Estimates for ideal, clean interfaces

formula  functional  remark  ideal work of separation (W_sep) [J m-2]
Fm-3m TiC(100) on F-43m NiMnSb(100)  estimated r²SCAN+rVV10  -  3.03
MoO₃(100)/BaZrN₂(001) junction  estimated r²SCAN+rVV10  -  1.17
CoGa₃(001)/KN₃(001) junction  estimated r²SCAN+rVV10  this method failed a lab check: work of separation  0.85
Sb(0001)/CaHCl(001) junction  estimated r²SCAN+rVV10  this method failed a lab check: work of separation  0.23
IrO₂(100)/TiSi₂(001) (Cmcm) junction  estimated r²SCAN+rVV10  -  4.16
P6/mmm YGa2(10-11) on P63/mmc ZrNi3(10-10)  estimated r²SCAN+rVV10  -  3.28
Pca21 ZrO2(100) on P42/mcm AgTaF6(001)  estimated r²SCAN+rVV10  -  0.92
Cd(0001)/ThIr₅(11-21) junction  estimated r²SCAN+rVV10  -  2.75